Estimates for ideal, clean interfaces

{"formula": "film of bcc Ta (111) on cubic LaCd (110)", "xc": "estimated r²SCAN+rVV10", "work of interfacial separation [J m-2]": 2.77}
{"formula": "film of bcc Na (110) on Td-WTe2 (001)", "xc": "estimated r²SCAN+rVV10", "work of interfacial separation [J m-2]": 0.74}
{"formula": "film of cubic NaF (100) on orthorhombic Cd2GeAs4 (001)", "xc": "estimated r²SCAN+rVV10", "work of interfacial separation [J m-2]": 0.22}
{"formula": "film of body-centered tetragonal In (101) on tetragonal TaO2 (101)", "xc": "estimated r²SCAN+rVV10", "work of interfacial separation [J m-2]": 1.07}
{"formula": "film of C15 YPt2 (100) on orthorhombic Cr3C2 (001)", "xc": "estimated r²SCAN+rVV10", "work of interfacial separation [J m-2]": 3.48}
{"formula": "film of hexagonal Ti (10-10) on orthorhombic Cu3Sn (100)", "xc": "estimated r²SCAN+rVV10", "work of interfacial separation [J m-2]": 3.44}
{"formula": "film of antiperovskite Ti3InN (111) on rhombohedral Sb (0001)", "xc": "estimated r²SCAN+rVV10", "work of interfacial separation [J m-2]": 1.59}
{"formula": "film of bcc Na (110) on hexagonal VB2 (10-12)", "xc": "estimated r²SCAN+rVV10", "work of interfacial separation [J m-2]": 1.63}
{"formula": "film of CsCl-type NdZn (100) on SiO2 (100) (P41212)", "xc": "estimated r²SCAN+rVV10", "remark": "this method failed a lab check: work of separation", "work of interfacial separation [J m-2]": 2.93}
{"formula": "film of B2 VTc (110) on monoclinic NbAs2 (001)", "xc": "estimated r²SCAN+rVV10", "work of interfacial separation [J m-2]": 4.31}
{"formula": "film of tetragonal Mn3Ga (001) on hexagonal Nb2AlC (0001)", "xc": "estimated r²SCAN+rVV10", "work of interfacial separation [J m-2]": 4.32}
{"formula": "film of trigonal Ag2F (10-10) on orthorhombic perovskite NaMgF3 (001)", "xc": "estimated r²SCAN+rVV10", "remark": "this method failed a lab check: work of separation", "work of interfacial separation [J m-2]": 0.91}
{"formula": "film of cubic LaTe (100) on hexagonal Ti (10-10)", "xc": "estimated r²SCAN+rVV10", "work of interfacial separation [J m-2]": 2.11}
{"formula": "film of cubic YSb (100) on tetragonal TiAl (001)", "xc": "estimated r²SCAN+rVV10", "work of interfacial separation [J m-2]": 2.45}
{"formula": "film of orthorhombic SrRuO3 (010) on tetragonal SnO (001)", "xc": "estimated r²SCAN+rVV10", "remark": "this method failed a lab check: work of separation", "work of interfacial separation [J m-2]": 1.21}
{"formula": "film of tetragonal AlInP2 (112) [zincblende (110)] on tetragonal CuInSe2 (110)", "xc": "estimated r²SCAN+rVV10", "work of interfacial separation [J m-2]": 1.49}
{"formula": "film of orthorhombic IrGe (011) on tetragonal ZrS (001)", "xc": "estimated r²SCAN+rVV10", "work of interfacial separation [J m-2]": 0.85}
{"formula": "Cmcm ZrSi2(021) on Pm-3m YbIn(100)", "xc": "estimated r²SCAN+rVV10", "work of interfacial separation [J m-2]": 2.21}
{"formula": "film of tetragonal Ba2ZnN2 (101) on cubic InSb (100)", "xc": "estimated r²SCAN+rVV10", "work of interfacial separation [J m-2]": 1.07}
{"formula": "Fm-3m Ag(100) on Pm-3m VTc(100)", "xc": "estimated r²SCAN+rVV10", "work of interfacial separation [J m-2]": 3.65}
{"formula": "film of rhombohedral CdCN2 (01-12) on SnSe (100) (Pnma)", "xc": "estimated r²SCAN+rVV10", "work of interfacial separation [J m-2]": 0.42}
{"formula": "film of bcc Li (110) on monoclinic Ga2O3 (100)", "xc": "estimated r²SCAN+rVV10", "remark": "this method failed a lab check: work of separation", "work of interfacial separation [J m-2]": 1.35}
{"formula": "film of orthorhombic ThSe2 (101) on cubic Cs2TeCl6 (110)", "xc": "estimated r²SCAN+rVV10", "work of interfacial separation [J m-2]": 0.25}
{"formula": "film of cubic Cu3Au (111) on rhombohedral YOF (0001)", "xc": "estimated r²SCAN+rVV10", "remark": "this method failed a lab check: work of separation", "work of interfacial separation [J m-2]": 0.39}